Co2TiGa in Imm2
functional: ML-DFT (PBEsol)
resistivity ρ at 300 K: 19.9 μΩ-cm

La3YbSc2C6 in Pbam
functional: ML-DFT (r2SCAN)
resistivity ρ at 300 K: 123 μΩ-cm